Machine-learning estimates for possibly hypothetical materials (not calculations):

compound & space group & theory & remark & result \\
\hline
Sb$_{3}$Cd/amorphous HfO$_{2}$ gate stack & - & ML-r²SCAN & a learned potential made the glass & unrelaxed W$_{ad}$ 0.46 J m⁻² \\
LiNb3O8 & P21/c & ML-r2SCAN, quasi-harmonic to first order & - & r2SCAN-calculated average linear thermal expansivity at T = 300 K 10.3 ppm/K \\